All results below come from a machine-learned surrogate that estimates what the named method would give; none is a calculation or measurement. Some random noise has been added.

Within the surrogate r2SCAN+rVV10 approximation, the interfacial work of separation for the Au(111)-on-WO3(001) (monoclinic tungsten trioxide structure) interface carrying H at an areal density of 10.2 nm^-2 (remark: this method failed a lab check: a work of adhesion's change between two substrates) takes the value 0.47 J/m2.
In this work, the film-substrate work of separation (including relaxation, with the impurity remaining on the surface where it is more stable) for the Rh(111)/rutile-type IrO2(110) interface after the addition of 1.7e14 Cl atoms per square centimetre (remark: not checked against measurements) at the surrogate r2SCAN level is about 1.4 J/m².
The entry for Bi(0001)/WO3(001) (monoclinic tungsten trioxide structure) with O at 6.5 atoms per nm² between film and substrate (remark: this method failed a lab check: a work of adhesion's change between two substrates) records the surrogate r2SCAN+rVV10 relaxed adhesion energy (work per area to split the interface, minimized over which surface keeps the impurity) as 0.32 J/m².
Question: For CuPd(110) bonded to YF3(001) (β-YF3 structure) with 6.9 Mg atoms per square nanometre in between (remark: this method failed a lab check: a work of adhesion's change between two substrates), what is the relaxed separation work (lower of the values for leaving the impurity on the film or on the substrate) in surrogate r2SCAN+rVV10? Answer: about 1.5 J/m².
The work of adhesion (energy per area to part the interface into relaxed surfaces, leaving the impurity where the energy is lower) for Ru(0001)/SiO2(101) (α-cristobalite structure) with Cl at 12.2 atoms per nm² between film and substrate (remark: not checked against measurements), according to surrogate r2SCAN, is 0.03 J/m2.
This section concerns SrMoO4(001) (scheelite structure) coated with Pt(111), with Mn at 0.92 monolayer coverage at the boundary (remark: not checked against measurements), whose impurity-modified work of separation in surrogate r2SCAN is 1.4 J/m².
Surrogate r2SCAN+rVV10 | the In(101)-on-Al-ended LiAlO2(101) (γ-LiAlO2 structure) interface carrying O impurities at 9.6e14 cm⁻² (remark: this method failed a lab check: a work of adhesion's change between two substrates) | work of separation | about 2.3 J/m²
As for an interface holding 1.0e15 atoms/cm² of Al between CuZn(110) and C40-type TaSi2(11-21) (remark: this method has passed no lab check, and failed one on pairs that react), the relaxed interfacial work of separation with surrogate r2SCAN+rVV10 comes out at about 2.7 J/m².
Surrogate r2SCAN | Ta(110) on HfO2(101) (tetragonal zirconia structure) with 13.4 atoms/nm² of F between them (remark: not checked against measurements) | work of separation (relaxed, with the impurity staying on whichever surface gives the lower energy) | 0.11 J/m2
The surrogate r2SCAN+rVV10 functional places the interfacial work of separation (both surfaces relaxed, impurity retained by the one that binds it more strongly) for Ni(111) on Si3N4(0001) (β-silicon nitride structure) with F at 0.22 monolayer coverage where the two meet (remark: this method failed its lab check) at about 1.1 J/m2.
The short answer is that the surrogate r2SCAN+rVV10 interfacial work of separation (both surfaces relaxed, impurity retained by the one that binds it more strongly) for W(110) deposited over C at an areal density of 5.0 nm^-2 on N-ended ε-TaN-type TaN(11-21) (remark: this method has passed no lab check, and failed one on pairs that react) is about 3.73 J/m².
If you need the relaxed work of separation (cost per unit area of detaching the film, with the impurity on the more favourable face) for Sr-ended cubic perovskite-type SrMoO3(001) coated with Cu(111), with 5.1e14 H atoms per square centimetre at the boundary (remark: this method has passed no lab check, and failed one on pairs that react), surrogate r2SCAN+rVV10 gives about 1.3 J/m2.
Entry for Cd(0001) in contact with rock salt-type CaO(110) across an interface containing O at an areal density of 12.4 nm^-2 (remark: this method failed a lab check: a work of adhesion's change between two substrates): surrogate r2SCAN+rVV10 separation energy per unit area (after relaxation, impurity kept on the side that minimizes the energy) = 0.67 J/m2.
If you need the relaxed separation work (lower of the values for leaving the impurity on the film or on the substrate) for an overlayer of Nb(110) on NbO(110) (niobium monoxide structure) with B at 1/3 monolayer coverage at the buried interface (remark: not checked against measurements), surrogate r2SCAN gives 3.6 J/m2.
In the surrogate r2SCAN+rVV10 description of Al(001) bonded to TiSi2(001) (C49 structure) with 9.5 atoms of Zr per square nanometre in between (remark: this method has passed no lab check, and failed one on pairs that react), the relaxed work of separation (impurity left on the energetically preferred surface) is about 3.37 J/m2.
For a system consisting of the Cu3Au(111)/C49-type TiSi2(111) interface after the addition of 10.9 atoms/nm² of F (remark: not checked against measurements), the surrogate r2SCAN relaxed adhesion energy (work per area to split the interface, minimized over which surface keeps the impurity) is about 0.1 J/m2.
With exchange and correlation described by surrogate r2SCAN, the relaxed work of separation (impurity left on the energetically preferred surface) for an interface holding C at a coverage of 0.27 ML between Ir(111) and rock salt-type KCl(001) (remark: not checked against measurements) is 0.2 J/m2.
For the separation energy per unit area (after relaxation, impurity kept on the side that minimizes the energy) for the Pt(001)/rock salt-type LiCl(001) interface after the addition of a sheet density of 1.4e15 Cl atoms per cm² (remark: not checked against measurements), the surrogate r2SCAN value is 0.0 J/m².
